Approximate values from a learned model for known or invented materials:

At the ML-HSE06 on a learned potential's paths level, Y vacancy hopping in barium yttrium oxide (Pmmn) (ion charge: 2, path: the easiest) shows a migration energy of 1.89 eV.
According to ML-HSE06, Mg_{Ga} in GaCd2AgS4 (I-42m) (remark: further charges may be stable) has a (0/1−) CTL above the VBM of 0.17 eV.
According to ML-r2SCAN, the (113) Ta4ZrS surface (P4/nmm) has a surface formation energy of 1.93 J/m².
At the ML-r2SCAN+D3 level, Ga–As–Sb glass (57 at.% Ga, 30 at.% As and 13 at.% Sb) (remark: a learned potential made the glass) shows an estimated E_gap (excl. tail states) of 1.50 eV.
At the ML-r2SCAN+rVV10 level, the Ga(010)/ML MoSi2N4 junction shows an unrelaxed W_sep of 0.25 J/m².
At the ML-r2SCAN level, Ti9Ru15Ge8 (P42/nnm) shows a bulk modulus B_0 of 241 GPa.
At the ML-r2SCAN level, AlTa2C (P63/mmc) (remark: without LO-TO splitting) shows a top zone-centre optical mode of 663 cm-1.
According to ML-r2SCAN with hybrid band edges, a-Al0.9Ta0.1O1.6 deposited on GaAs (remark: a learned potential made the glass; this method failed a lab check) has a conduction band offset (CBO, Al0.9Ta0.1O1.6 relative to GaAs) of 2.32 eV.
At the ML-r2SCAN level, V_{Ca}× in Ca3F8 (Im-3m) (Ca-rich) shows an E_form of 14.16 eV.
According to ML-r2SCAN+rVV10 with HSE06 band edges, Y2SiO5(001) with a Nb(110) overlayer has a Schottky barrier to the conduction band of 2.40 eV.
According to ML-r2SCAN, ZnCo4V3 (P4/mmm) has a shear modulus G of 101 GPa.
At the ML-r2SCAN+rVV10 with HSE06 band edges level, Ti(10-11) (P63/mmc) on CaNb2O6(100) (Pbcn) (remark: this method failed a lab check) shows a Schottky barrier to the conduction band of 0.68 eV.
According to ML-r2SCAN, Zn2Re6MnZr3 (P3m1) has a shear modulus G of 75 GPa.
According to ML-r2SCAN+rVV10, amorphous Hf66Al34 oxynitride with 47% N (remark: a learned potential made the glass) has a mass density of 8.18 g/cm^3.
At the ML-r2SCAN level, Y2SiWO8 (Pnna) (remark: without LO-TO splitting) shows a top zone-centre optical mode of 1008 cm-1.
At the ML-r2SCAN level, In10Co3Ta2 (Cccm) shows a ΔH_f of 0.05 eV atom⁻¹.
According to ML-r2SCAN on a learned potential's paths, Ca migration by the interstitial mechanism in Ca6AuSn2 (P42/mnm) (path: the easiest) has a migration energy of 0.18 eV.
At the ML-r2SCAN+U level, the (20-1) sodium molybdate surface (C2/m) shows a valence band maximum below the vacuum level of 6.31 eV.
According to ML-r2SCAN, quasi-harmonic to first order, Mn4YP2 (P42/mnm) has a mean linear thermal expansion coefficient at 300 K from r2SCAN of 14.0 ppm/K.
According to ML-r2SCAN+rVV10, Ba6TmHf3GaMoO20 (Pc) (remark: 4f levels left out) has an estimated band gap of 1.52 eV.
According to ML-HSE06 + SOC, Si1−xGex (x = 0.90625)/Si1−xGex (x = 0.53125), (001) orientation, at the in-plane lattice constant of Ge (remark: this method failed a lab check) has a VBO (Si0.09375Ge0.90625 relative to Si0.46875Ge0.53125) of 0.21 eV.
According to ML-GW (G0W0 from HSE06), CuCs5P2 (P63/mmc) has an estimated band gap of 1.20 eV.
At the ML-r2SCAN, with PBEsol+U's ε∞ level, GaScPr2O6 (P21/c) shows an ε(0) of 23.0.
At the ML-r2SCAN with hybrid band edges level, amorphous Zr0.9Lu0.1O1.95 on GaN (remark: a learned potential made the glass; this method failed a lab check) shows a conduction band offset (CBO, Zr0.9Lu0.1O1.95 relative to GaN) of 1.33 eV.
According to ML-r2SCAN, amorphous Si60Sc33La7 oxide (remark: a learned potential made the glass) has a per-atom formation energy of -3.21 eV atom⁻¹.
According to ML-r2SCAN, a crystalline CuAl electrode on a-ZrO2, with 4.5 interfacial O atoms per nm² (remark: a learned potential made the glass; this method failed a lab check) has an effective metal work function of 3.68 eV.
At the ML-DD-RSH-CAM level, Gd_{Ag} in Ag3K3As2 (R-3m) (remark: further charges may be stable; 4f levels left out) shows a (1+/0) CTL above the VBM of 1.30 eV.
According to ML-r2SCAN, Ca9Si2Ge4As8N4 (P21/c) (remark: without LO-TO splitting) has a top zone-centre optical mode of 871 cm-1.
At the ML-r2SCANh level, Rb5ScSi2Te7 (C2/m) shows an ε(0) of 8.9.
According to ML-RPBE, the (01-18) Y8As3PSe4 surface (R-3m) has a RPBE adsorption energy of CO of -0.52 eV.
According to ML-r2SCAN, Bi2Pt6As (C2/m) has a bulk modulus B_0 of 147 GPa.
At the ML model of a learned potential level, AsS glass (atomic ratio As:S = 10:90) shows a mass density of 2.20 g/cm^3.